Fm-3m PrH2(111) on I41/amd TiO2(112) by ML-r²SCAN+rVV10 with HSE06 band edges (remark: this method failed a lab check; 4f levels left out) -> electron Schottky barrier 0.14 eV
ordered Hg0.2Zn0.8S (Imm2, no. 44) by an ML model of an optimally tuned hybrid with spin-orbit coupling -> predicted bandgap 2.83 eV
junction between Ba0.5Sr0.5ZrO3 and Ba0.5Ca0.5HfO3 grown on LaInO3(001) by an ML model of a dielectric-dependent hybrid with spin–orbit coupling (remark: this method failed a lab check) -> VBM of Ba0.5Sr0.5ZrO3 relative to Ba0.5Ca0.5HfO3 0.02 eV
amorphous S54Mg46 oxide by ML-r²SCAN+rVV10 (remark: a learned potential made the glass) -> density 2.92 g/cm3
Co67C23Mo10 metallic glass by ML-r²SCAN (remark: a learned potential made the glass) -> density 8.52 g/cm3
a-Si0.83W0.11Zr0.06O0.4N1.14 by ML-r²SCAN+rVV10 (remark: a learned potential made the glass) -> energy of formation from the elements -1.47 eV/atom
ordered GeSe0.75S0.25(10-14) surface (R3m, no. 160) by ML-r²SCAN -> E_ads of CH3 (r2SCAN) 0.98 eV
Tb2MgP12PtO33 (I41md) by ML-r²SCAN -> E_f -2.42 eV/atom